About these data: all values are estimated by a machine-learned model of the named method and are neither calculated nor measured. Some random noise has been added.

Entry for the AgMg(110)/In2O3(110) (bixbyite structure) boundary decorated with 7.6 atoms of O per square nanometre (remark: not checked against measurements): estimated r2SCAN relaxed interfacial work of separation = about 1.4 J/m2.
For the relaxed separation energy per unit area of the W(110)/quartz-type SiO2(0001) stack with an amount of Cl equivalent to 1/4 ML between the layers (remark: this method failed a lab check: a work of adhesion's change between two substrates), estimated r2SCAN+rVV10 yields about 0.4 J/m².
With the estimated r2SCAN functional, the interfacial segregation energy (energy at the preferred interface site, taking the semiconductor interior as zero) for Sb at a site normally held by Si at the interface of Hf5Ge3 (Mn5Si3 type) on SiGe(001) (remark: an idealized interface) works out to about -1.0 eV.
Within the estimated HSE06 approximation, the attachment energy (one extra neutral interstitial joining a neutral cluster, positive if bound) for the Zn interstitial held at a dopant-vacancy complex of composition SeV in germanium takes the value 4.17 eV.
For an interface between ErAs and Si(001) containing one Cu atom in an interstitial position (remark: an idealized interface), the estimated r2SCAN segregation energy per atom (most stable interface position minus a position inside the semiconductor) is -1.9 eV.
In the case of NiSi(111) (MnP structure) coated with Pb(001), with 7.9e14 atoms/cm² of B at the boundary (remark: this method has passed no lab check, and failed one on pairs that react), the interfacial work of separation (both surfaces relaxed, impurity retained by the one that binds it more strongly) from estimated r2SCAN+rVV10 is about 1.18 J/m².
If estimated r2SCAN is used for an interstitial Au atom at the interface of Ta5Si3 on Si(111) (remark: an idealized interface), the resulting segregation energy (best interface site versus semiconductor bulk, negative values favour pile-up) is -1.8 eV.
The interfacial work of separation (both surfaces relaxed, impurity retained by the one that binds it more strongly) for a layer of Ag(111) on a substrate of TaB(101) (CrB structure) with 2.5 atoms of H per square nanometre sandwiched between them (remark: this method has passed no lab check, and failed one on pairs that react), according to estimated r2SCAN+rVV10, is 2.1 J/m2.
Q: What is the estimated r2SCAN+rVV10 relaxed adhesion energy (work per area to split the interface, minimized over which surface keeps the impurity) for a film of Pt(111) on orthorhombic perovskite-type LaInO3(001) with 0.64 ML of S at the interface (remark: this method failed a lab check: a work of adhesion's change between two substrates)? A: 0.6 J/m².
For the nearest-neighbour pair of the In_Ge substitutional defect and Sc substituting for Si in SiGe, ordered as zinc blende (the real alloy is random), the neutral-state binding energy at the estimated HSE06 level of theory is about -0.20 eV.
Density functional theory with estimated r2SCAN puts the interfacial segregation energy for substitutional N on the Ge site at the interface of Ge(001) with an overlayer of amorphous HfO2 (remark: an idealized interface; a learned potential made the glass) at -1.46 eV.
In this work, the neutral-state binding energy for the As_Y substitutional defect and interstitial B in adjacent positions in the Y2O3 (Ia-3) lattice at the estimated HSE06 level is 3.5 eV.
For the relaxed work of adhesion for the interface between Ni(001) and O-ended PtCoO2(0001) (delafossite structure) containing 4.2 atoms/nm² of N (remark: not checked against measurements), the estimated r2SCAN value is about 2.1 J/m².
As for one B atom in an interstitial position in the interfacial region of ErBi/Si(111) (remark: an idealized interface), the segregation energy per dopant atom with estimated r2SCAN comes out at -2.7 eV.
